Neither calculated nor measured, every value below is a machine-learned model's estimate of what the named method would find. Some random noise has been added.

With surrogate r2SCAN+rVV10, the interfacial work of separation for the Sn(100)/lithium niobate-type LiNbO3(11-20) interface after the addition of a sheet density of 8.2e14 B atoms per cm² (remark: this method failed a lab check: a work of adhesion's change between two substrates) is 0.54 J/m².
The relaxed work of separation (impurity left on the energetically preferred surface) for the RuAl(110)/MnP-type NiGe(011) interface after the addition of N at 1/3 monolayer coverage (remark: this method has passed no lab check, and failed one on pairs that react), according to surrogate r2SCAN+rVV10, is about 1.8 J/m².
The surrogate r2SCAN+rVV10 data give the relaxed work of adhesion for Pd(111) on tugarinovite-type MoO2(-101) with 6.2 atoms of H per square nanometre trapped beneath the film (remark: this method has passed no lab check, and failed one on pairs that react) as 0.8 J/m2.
The table lists the surrogate r2SCAN+rVV10 relaxed adhesion energy (work per area to split the interface, minimized over which surface keeps the impurity) for a film of Rh(111) on α-silicon nitride-type Si3N4(0001) with 7.7e14 atoms/cm² of Mg at the interface (remark: this method failed its lab check) as 2.5 J/m².
Turning to Ir(111)/B-ended VB2(0001) (aluminium diboride structure) with a sheet density of 3.7e14 O atoms per cm² between film and substrate (remark: this method has passed no lab check, and failed one on pairs that react), the surrogate r2SCAN+rVV10 relaxed separation energy per unit area amounts to 2.3 J/m2.
Going by surrogate r2SCAN+rVV10, the work of separation after relaxation for PtCoO2(11-20) (delafossite structure) coated with Pt(001), with Mg at a coverage of 1 ML at the boundary (remark: this method has passed no lab check, and failed one on pairs that react) should be about 3.2 J/m2.
